Estimates from a network trained on simulations for known or invented materials.

largely disordered CrMg/a-ZrO2 was studied in ML-r²SCAN (remark: a learned potential made the glass), where its work per unit area to separate the interface without relaxation equals 3.0 J m-2.
Within ML-r²SCAN, crystalline ReTa/a-Al2O3 (remark: a learned potential made the glass) is found to have a work per unit area to separate the interface without relaxation of 3.2 J m-2.
V3Os on amorphous ZrO2 with 4.5 O/nm² between them was studied in ML-r²SCAN (remark: a learned potential made the glass), where its work per unit area to separate the interface without relaxation equals 3.7 J m-2.
Within ML-r²SCAN, Nb3W/a-HfO2 (remark: a learned potential made the glass) is found to have a work per unit area to separate the interface without relaxation of 3.1 J m-2.
Cr3V on amorphous SiO2 was studied in ML-r²SCAN (remark: a learned potential made the glass), where its work per unit area to separate the interface without relaxation equals 2.0 J m-2.
Re3Ru on amorphous Al2O3 was studied in ML-r²SCAN (remark: a learned potential made the glass), where its work per unit area to separate the interface without relaxation equals 1.9 J m-2.
crystalline W3TaN4/a-HfO2 was studied in ML-r²SCAN (remark: a learned potential made the glass), where its work per unit area to separate the interface without relaxation equals 1.4 J m-2.
Be on amorphous SiO2 was studied in ML-r²SCAN (remark: a learned potential made the glass), where its work per unit area to separate the interface without relaxation equals 1.8 J m-2.